Estimated by a model fitted to DFT

Fm-3m PbS (111) grown on I4/mmm Cs2HgO2 (001); ML-estimated r2SCAN+rVV10; work of separation: 0.42 J/m2
I4/mcm W5Si3 (110) grown on C2/m MgV2O6 (001); ML-estimated r2SCAN+rVV10 (remark: this method failed a lab check: work of separation); work of separation: 2.12 J/m2
AgMg (110)/tugarinovite-type MoO2 (010) interface; ML-estimated r2SCAN+rVV10 (remark: this method has passed no lab check, and failed one on pairs that react); work of separation: 1.87 J/m2
I4_1md NbAs (103) grown on I4/mmm In (110); ML-estimated r2SCAN+rVV10; work of separation: 1.32 J/m2
I41/amd CaCrO4(100) on Fm-3m Rb2PbCl6(111); ML-estimated r2SCAN+rVV10; work of separation: 0.4 J/m2
Ni (111)/B-terminated aluminium diboride-type TaB2 (0001) interface; ML-estimated r2SCAN+rVV10 (remark: this method has passed no lab check, and failed one on pairs that react); work of separation: 4.43 J/m2
Pnna BiNbO4 (110) grown on C2/c LaNbO4 (110); ML-estimated r2SCAN+rVV10; work of separation: 1.14 J/m2
R-3m LiPb (11-20) grown on P4_2/nmc HfO2 (001); ML-estimated r2SCAN+rVV10 (remark: this method failed a lab check: work of separation); work of separation: 0.94 J/m2
F-43m GaP (110) grown on Pm-3m PbTiO3 (110); ML-estimated r2SCAN+rVV10; work of separation: 1.48 J/m2
Pm-3m NdCd (110) grown on P4_2/mnm NiF2 (110); ML-estimated r2SCAN+rVV10 (remark: this method failed a lab check: work of separation); work of separation: 1.4 J/m2
Im-3m Li(110) on Imma BaAg2(011); ML-estimated r2SCAN+rVV10; work of separation: 0.95 J/m2
Fm-3m Al(111) on I-43m Pd16S7(110); ML-estimated r2SCAN+rVV10; work of separation: 3.31 J/m2
Im-3m Ta (110) grown on R-3m BaTiF6 (11-20); ML-estimated r2SCAN+rVV10 (remark: this method failed a lab check: work of separation); work of separation: 0.86 J/m2
Ti (0001)/SiO2 (001) (α-cristobalite type) interface; ML-estimated r2SCAN+rVV10 (remark: this method failed a lab check: a work of adhesion's change between two substrates); work of separation: 3.41 J/m2
Sr (111)/Ti-terminated tetragonal perovskite-type PbTiO3 (100) interface; ML-estimated r2SCAN+rVV10 (remark: this method failed a lab check: a work of adhesion's change between two substrates); work of separation: 2.31 J/m2
Pm-3m HfRu (100) grown on R3m RbIO3 (11-20); ML-estimated r2SCAN+rVV10 (remark: this method failed a lab check: work of separation); work of separation: 6.06 J/m2
P213 ZrOS(110) on F-43m ScAuSn(110); ML-estimated r2SCAN+rVV10; work of separation: 1.37 J/m2
P4/mmm CoPt (001) grown on I4/mcm CuAl2 (211); ML-estimated r2SCAN+rVV10; work of separation: 4.61 J/m2
Pnma HfSi (110) grown on P6_3/mmc Ru (0001); ML-estimated r2SCAN+rVV10; work of separation: 4.1 J/m2
I4_1/amd Sn (110) grown on Pnma LaAsTe (101); ML-estimated r2SCAN+rVV10 (remark: this method failed a lab check: work of separation); work of separation: 0.87 J/m2
I4_1/amd Sn (100) grown on Fm-3m BaF2 (110); ML-estimated r2SCAN+rVV10 (remark: this method failed a lab check: work of separation); work of separation: 0.31 J/m2
Pnma GdScO3 (100) grown on Pnma LaCrO3 (100); ML-estimated r2SCAN+rVV10; work of separation: 3.36 J/m2
Fm-3m Pt (110) grown on Pnma Co2Si (100); ML-estimated r2SCAN+rVV10; work of separation: 4.62 J/m2
Pmc21 AlInN2(100) [wurtzite (11-20)] on P21/m ZrSe3(001); ML-estimated r2SCAN+rVV10; work of separation: 0.47 J/m2